ML-r²SCAN with HSE06's shift predicts that glassy Sc2O3–ZrO2–Ga2O3–Al2O3 (28.6 mol% Sc2O3, 41.3 mol% ZrO2, 19 mol% Ga2O3, 11.1 mol% Al2O3) (remark: a learned potential made the glass; this method failed a lab check) has a predicted optical band gap (Tauc) of 5.29 eV.

ML-r²SCAN predicts that Mo1 Y2 Zn1 (P4/mmm, #123) has an incompressibility of 73 GPa.